Estimates for ideal, clean interfaces

compound & theory & remark & result \\
\hline
R-3m SrCN2(01-12)/R-3m CuCrO2(01-12) interface & ML-estimated r2SCAN+rVV10 & - & interface separation energy 0.95 J/m2 \\
P4/nmm SnO(001) on R-3m RbLaO2(0001) & ML-estimated r2SCAN+rVV10 & - & interface separation energy 0.2 J/m2 \\
Fm-3m Au(110)/R-3m RbDyO2(10-14) interface & ML-estimated r2SCAN+rVV10 & this method failed a lab check: work of separation & interface separation energy 0.9 J/m2 \\
FeSi-type RhSi(001) with a Fe(110) overlayer & ML-estimated r2SCAN+rVV10 & this method has passed no lab check, and failed one on pairs that react & work of interfacial separation per unit area 3.73 J/m2 \\